Estimates from a network trained on simulations for known or invented materials:

[ML-r2SCAN+rVV10] antimony (Sb) (R-3m), dilute Ir impurity: solution enthalpy referenced to the pure solute element = 0.8 eV
[ML-HSE06+SOC] junction between In0.1875Al0.1875Ga0.625As0.5Sb0.5 and AlAsSb (Sb fraction 0.3125) grown on InP(001) (remark: this method failed a lab check): CBO (AlAs0.6875Sb0.3125 − In0.1875Al0.1875Ga0.625As0.5Sb0.5) = 0.2 eV